Surrogate-model predictions

β-Ga2O3 [C2/m], Mo on Ga's site next to Se on O's site
functional: ML-HSE06 hybrid DFT
binding energy (positive if they attract) (Fermi level at the host's own trapped hole's level): -2.34 eV

monoclinic HfO2, (B(Hf)–C(O)) defect complex
functional: ML-HSE06 hybrid DFT
binding energy (positive if they attract) (B_Hf(-1) + C_O(+2) → B_Hf–C_O(+1)): 3.84 eV

sinoite (Si2N2O), (N(O)–Y(Si)) defect complex
functional: ML-predicted HSE06 hybrid DFT
binding energy (positive if they attract) (Fermi level at the conduction band's bottom): -1.3 eV

alpha-quartz SiO2 [P3221], Ba on Si's site next to Hf on Si's site
functional: ML-predicted HSE06 hybrid DFT
binding energy (positive if they attract) (Ba_Si(+2) + Hf_Si(0) → Ba_Si–Hf_Si(+2)): 0.85 eV